1. Ru4V3Sc [Im-3m, #229]: ML-r²SCAN unscreened plasma frequency 4.00 eV